Estimates, from a fitted model

# ML-estimated high-frequency dielectric constant; ML-estimated incompressibility [GPa]; ML-estimated enthalpy of formation ΔH_f [eV per atom]; ML-estimated highest phonon frequency [THz]
SnV$_4$Se$_8$: 13.7 68 -0.80 9.87
C$_{0.5}$Ge$_{0.5}$ (P6$_3$/mmc, No. 194): 7.5 160 0.20 24.8
Al$_2$FeS$_4$: 5.9 59 -1.15 15.3
LuNbTe$_4$: 12.2 36 -0.84 6.83
SrFeBiO$_4$: 5.3 80 -2.02 20.5
Ta$_7$BiO$_{12}$: 10.9 190 -2.60 21.6
Al$_{0.65}$In$_{0.35}$N: 4.77 180 -1.06 23.1
Al$_{0.77}$In$_{0.23}$N: 4.56 180 -1.25 23.3